Bi2Ge2O7 (space group P41212)
functional: ML-r2SCAN and HSE06
static dielectric constant κ: 22.0

ZnBGaTeSe3 (space group P1)
functional: ML-r2SCAN and r2SCAN+rVV10
static dielectric constant κ: 10.0

Ba3IrO6 (space group R-3)
functional: ML-r²SCAN
static dielectric constant κ: 15.9

Cd8Mg4Te6Se3S3 (space group I-42m)
functional: ML-r2SCAN and r2SCAN+rVV10
static dielectric constant κ: 9.1

BeCu2Si2O7 (space group P-421m)
functional: ML-r²SCAN
static dielectric constant κ: 7.5

Li2BaGeS4 (space group Pmm2)
functional: ML-HSE06
static dielectric constant κ: 9.2

Be2GeSiN4 (space group I-42m)
functional: ML-r2SCANh
static dielectric constant κ: 8.5

strontium pyrosulfate (SrS2O7) (space group P-1)
functional: ML-HSE06
static dielectric constant κ: 4.75

WSc2Nd2SeO12 (space group P212121)
functional: ML-HSE06
static dielectric constant κ: 16.8

CaNi2FeAs3O12 (space group P-1)
functional: ML-r2SCAN+U and PBEsol+U
static dielectric constant κ: 12.1

strontium selenogallate (SrGa2Se4) (space group Cccm)
functional: ML-r²SCAN
static dielectric constant κ: 9.6

Be15SiB2C6 (space group Pmmn)
functional: ML-r²SCAN
static dielectric constant κ: 17.7

Ti2CdSi2B2O11 (space group Pnnm)
functional: ML-r2SCAN+U and HSE06
static dielectric constant κ: 8.6

palladium(II) diphosphate (Pd2P2O7) (space group C2/c)
functional: ML-r²SCAN
static dielectric constant κ: 6.33

bismuth iron oxide (BiFeO3) (space group R3c)
functional: ML-r2SCAN+U+rVV10, with HSE06's ε∞
static dielectric constant κ: 41.2

Ag3Ge5P6 (space group I-43m)
functional: ML-r²SCAN
static dielectric constant κ: 18.5

Fe12Gd2Te4O29 (space group P21/c)
functional: ML-r2SCAN+U+rVV10, with HSE06's ε∞
static dielectric constant κ: 18.8

Sn2TeRuS2 (space group P213)
functional: ML-r²SCAN
static dielectric constant κ: 31.4

Ag3PSe4 (space group Pmn21)
functional: ML-r2SCAN and r2SCAN+rVV10
static dielectric constant κ: 10.9

CaSrBaLi4Si2N6 (space group P1)
functional: ML-HSE06
static dielectric constant κ: 16.7

bismuth orthophosphate (BiPO4) (space group I41/a)
functional: ML-r²SCAN
static dielectric constant κ: 39.0

HgN3 (space group P21/c)
functional: ML-r2SCAN and r2SCAN+rVV10
static dielectric constant κ: 10.8

TiMnMg14O16 (space group Pmmm)
functional: ML-r2SCAN+U and HSE06
static dielectric constant κ: 10.5

La3ScAl2AgPSe8 (space group I-4m2)
functional: ML-r2SCAN and r2SCAN+rVV10
static dielectric constant κ: 18.0